Estimates, from a fitted model

# ML-estimated thermal conductivity [W/(cm K)]; ML-estimated shear modulus [GPa]
potassium barium palladium sulfide K4BaPd3S6 0.012 16.6
strontium yttrium chloride SrY3Cl11 0.009 12.6
KLu(TeO4)2 0.031 40.7
Cu1.8Se0.05S0.95 0.011 25.7
MnAsS3 0.028 19.5
gadolinium thallium telluride GdTlTe2 0.009 18.8
Sn3Ge2S10 0.027 14.0
TbYO3 0.031 74
AgAlS1.5Se0.5 0.0063 19.9
Mg8Si3Ge 0.040 47.7
orthorhombic WCCl2 [Pnma] 0.059 12.4
lithium potassium cerium oxide Li6.8K1.2CeO6 0.036 47.5
YOSbS2 [P4/nmm] 0.022 31.1
strontium antimonide SrSb 0.018 20.4
CaO11Sb4 0.054 65
Dy2I3Br3 0.009 7.9
intermetallic ScCaAl 0.18 29.8
cubic Ca2.88Fe0.09V0.003Mn0.027Al2Si3O12 [Ia-3d] 0.069 107
Cd0.24Mn0.76Te 0.021 11.8
AgHfScSe4 0.010 21.4
BiAgTeO 0.0061 21.4
Fe0.7LiS4Ti1.3 0.012 28.2
TiSTe 0.042 21.3
EuAl9Cd2Ga12As23 0.050 38.5
Ga0.63Sb1.37Te0.006 0.035 29.2
Mn0.97Al0.02Zn0.003Ni0.002CO3 0.042 48.1
cadmium vanadium sulfide Cd3VS4 0.022 19.7
intermetallic KZnBi 0.021 14.9
sodium chromium manganese oxide NaCr0.14Mn1.86O4 0.031 39.0
Ce3SnN0.819F0.091O0.08 0.032 38.9
cubic iron lead selenide FePb2Se [Im-3] 0.041 20.0
intermetallic ZrZnBi 0.12 45.8